A fitted model's guesses for possibly hypothetical materials (not calculations).

When Ag3Br2I (P3m1) is calculated with ML-r²SCAN+rVV10 shifted to the HSE06 gap, the ideal solar cell efficiency for a 0.5 μm thick absorber with direct absorption only is 15.7 %.
We ran ML-r²SCAN shifted to the HSE06 gap on Rb2NaIrH6 (P-3m1) and found that its ideal solar cell efficiency for a 0.5 μm thick absorber with direct absorption only is 0.0 %.
When KLaMo2O8 (C2/c) is calculated with ML-r²SCAN shifted to the HSE06 gap, the ideal solar cell efficiency for a 0.5 μm thick absorber with direct absorption only is 0.0 %.
When CsNaCdCl4 (I4mm) is calculated with ML-r²SCAN+rVV10 shifted to the HSE06 gap, the ideal solar cell efficiency for a 0.5 μm thick absorber with direct absorption only is 0.0 %.
We ran ML-r²SCAN shifted to the HSE06 gap on Rb3TcO5 (P3121) and found that its ideal solar cell efficiency for a 0.5 μm thick absorber with direct absorption only is 1.6 %.
When Sr3Li3Tm2TcO10 (P21/c) is calculated with ML-r²SCAN shifted to the HSE06 gap, the ideal solar cell efficiency for a 0.5 μm thick absorber with direct absorption only is 19.9 %.
When Zn4As2O9 (P-3c1) is calculated with ML-r²SCAN shifted to the HSE06 gap, the ideal solar cell efficiency for a 0.5 μm thick absorber with direct absorption only is 0.1 %.
When K21Na7Mn4O18 (P-3) is calculated with ML-r²SCAN+U shifted to the HSE06 gap, the ideal solar cell efficiency for a 0.5 μm thick absorber with direct absorption only is 11.2 %.
We ran ML-r²SCAN+rVV10 shifted to the HSE06 gap on Ge14H24N6O12Se2Zn (P-1) and found that its ideal solar cell efficiency for a 0.5 μm thick absorber with direct absorption only is 0.0 %.
We ran ML-r²SCAN+U shifted to the HSE06 gap on BaMn(CO3)F2 (P63) and found that its ideal solar cell efficiency for a 0.5 μm thick absorber with direct absorption only is 0.0 %.
When Ga6H18I4Cu2Pb (P21/c) is calculated with ML-r²SCAN+rVV10 shifted to the HSE06 gap, the ideal solar cell efficiency for a 0.5 μm thick absorber with direct absorption only is 1.2 %.
When Cs2NbPN4 (I-4) is calculated with ML-r²SCAN shifted to the HSE06 gap, the ideal solar cell efficiency for a 0.5 μm thick absorber with direct absorption only is 0.9 %.
When Li3HoF6 (P21/c) is calculated with ML-r²SCAN+rVV10 shifted to the HSE06 gap, the ideal solar cell efficiency for a 0.5 μm thick absorber with direct absorption only is 0.0 %.
When P24H32B2N8O2Pt (P-1) is calculated with ML-r²SCAN+rVV10 shifted to the HSE06 gap, the ideal solar cell efficiency for a 0.5 μm thick absorber with direct absorption only is 9.6 %.
We ran ML-r²SCAN+rVV10 shifted to the HSE06 gap on Li2MgGeSe4 (Pmn21) and found that its ideal solar cell efficiency for a 0.5 μm thick absorber with direct absorption only is 4.2 %.
When La3VWO6S3 (P63/m) is calculated with ML-r²SCAN shifted to the HSE06 gap, the ideal solar cell efficiency for a 0.5 μm thick absorber with direct absorption only is 16.6 %.